Formula; Symmetry; Functional; Electronic polarizability αe [Å³ per formula unit]
ZnThN₂; P6₃/mmc, hexagonal; ML-HSE; 9.8